Estimates for ideal, clean interfaces

{"formula": "FePt(101)/RuO2(110)", "xc": "ML-predicted r²SCAN+rVV10", "separation work [J m-2]": 1.67}
{"formula": "NbRu(101)/Rb3AuO(110)", "xc": "ML-predicted r²SCAN+rVV10", "remark": "this method failed a lab check: work of separation", "separation work [J m-2]": 1.75}
{"formula": "PtSb(10-10)/TaO2(110)", "xc": "ML-predicted r²SCAN+rVV10", "separation work [J m-2]": 0.73}
{"formula": "Fm-3m CaTe(100) on Pnma ThS2(100)", "xc": "ML-predicted r²SCAN+rVV10", "separation work [J m-2]": 0.37}